# Estimates from a network trained on simulations for materials that may not exist

With ML-DFT-r2SCAN, we obtain for a neutral Ge vacancy in Sr2GeO4 (P21/c) (Ge-rich) a formation energy of 8.8 eV. With ML-DFT-r2SCAN, we obtain for a neutral vacant terbium site (VTb) in TiCo6Tb2 (No. 12) (terbium-rich environment) a formation energy of 2.9 eV. Calculations on a neutral vacant oxygen site (VO) in FeNbO4 (ferric niobate) (No. 60) (oxygen-rich environment) with ML-DFT-r2SCAN yield a formation energy of 4.2 eV. Calculations on a neutral vacant sulfur site (VS) in Sc6As3Se2S (No. 12) (sulfur-rich environment) with ML-DFT-r2SCAN yield a formation energy of 4.7 eV. Calculations on a neutral vacant silicon site (VSi) in FeNb4Si (No. 124) (silicon-rich environment) with ML-DFT-r2SCAN yield a formation energy of 3.5 eV. With ML-DFT-r2SCAN, we obtain for a neutral Ru vacancy in ScCo3RuPt5 (I-4m2) (Ru-rich) a formation energy of 0.8 eV. Calculations on a neutral Si vacancy in La2SiO5 (C2/c) (Si-rich) with ML-r2SCAN+U yield a formation energy of 12.9 eV. With ML-r2SCAN+rVV10, we obtain for a neutral vacant titanium site (VTi) in TiTeSe (No. 11) (titanium-rich environment) a formation energy of 4.3 eV.